MoNbSi₂N₅ (P3m1, No. 156)
functional: ML-DFT-r2SCAN
net magnetization: 0.000 Bohr magnetons per atom

Li6Mn2O7 (C2/c)
functional: ML-r2SCAN+U
net magnetization: 0.000 Bohr magnetons per atom

Co₃Si₆H (P3̄m1, No. 164)
functional: ML-DFT-r2SCAN
net magnetization: 0.000 Bohr magnetons per atom

GaNiPt₂Ge₂ (Cmmm, No. 65)
functional: ML-DFT-PBEsol
net magnetization: 0.000 Bohr magnetons per atom

Hf7NbN8 (Fm-3m)
functional: ML-DFT-r2SCAN
net magnetization: 0.000 Bohr magnetons per atom

LiV(HPO4)2 (P21212)
functional: ML-r2SCAN+U
net magnetization: 0.139 Bohr magnetons per atom

SeZr₂Sn (P2₁/m, No. 11)
functional: ML-DFT-r2SCAN
net magnetization: 0.000 Bohr magnetons per atom

Ta3Zr3Si3P2Se (Cmcm)
functional: ML-DFT-r2SCAN
net magnetization: 0.000 Bohr magnetons per atom